Estimated by a model fitted to DFT

| Formula | Symmetry | System | Functional | Remark | Result |
|---|---|---|---|---|---|
| alpha-Al2O3 | R-3c | In on Al's site next to Sn on Al's site | ML-estimated HSE06 | shallow levels aren't counted | (1-/3-) CTL above the VBM 7.82 eV |
| monoclinic HfO₂ | - | interstitial vanadium neighboring a substitutional F impurity at the O site | ML-estimated HSE06 | shallow levels aren't counted | (0/1-) CTL above the VBM 5.11 eV |